Learned estimates of DFT results for real and hypothetical materials:

ML-r2SCAN run on orthorhombic BaSr4Au2O8 (Cmc2_1) finished: low-frequency dielectric constant = 12.8